{"compound": "Rb2RhBi", "space_group": "Cmcm, #63", "method": "ML-rev-vdW-DF2", "average volume per atom [Å3/atom]": 36.8}
{"compound": "ZrMn3NbAl2Si6", "space_group": "C2, #5", "method": "ML-r²SCAN", "average volume per atom [Å3/atom]": 13.9}